Surrogate-model predictions

I-42d CuGaS2(110) on Cc Cu2SiSe3(010) | surrogate r2SCAN+rVV10 | ideal work of separation (W_sep) 1.26 J m-2
K(110) on Pd-ended PdCoO2(0001) (delafossite structure) | surrogate r2SCAN+rVV10 (remark: this method has passed no lab check, and failed one on pairs that react) | separation work 1.43 J m-2
B1 NdSb(100)/hexagonal CdSe(10-10) | surrogate r2SCAN+rVV10 (remark: this method failed a lab check: work of separation) | ideal work of separation (W_sep) 0.6 J m-2
loellingite FeAs2(101)/tetragonal PbF4(001) | surrogate r2SCAN+rVV10 | ideal work of separation (W_sep) 2.17 J m-2
Fm-3m Pd(100) on P213 FeSi(100) | surrogate r2SCAN+rVV10 (remark: this method failed a lab check: work of separation) | ideal work of separation (W_sep) 4.27 J m-2
cubic HfRu(100)/hexagonal Hf5Si3(10-10) | surrogate r2SCAN+rVV10 | ideal work of separation (W_sep) 5.19 J m-2
tetragonal Nb5Se4(100)/cubic LaTe(100) | surrogate r2SCAN+rVV10 | ideal work of separation (W_sep) 0.52 J m-2
cubic MgPd(100)/cubic CoSi2(111) | surrogate r2SCAN+rVV10 | ideal work of separation (W_sep) 3.43 J m-2